Surrogate-model predictions

When Nb migration by the interstitial mechanism in ZrO2 in P21/c (monoclinic, charge +3) is calculated with ML-predicted r²SCAN, the migration barrier is 2.41 eV.